Surrogate-model predictions (not simulated directly)

ML-r2SCAN gives orthorhombic Os2Ag2Ce3Li3F27 (space group Fdd2, no. 43) a m_e* of 35 m_e.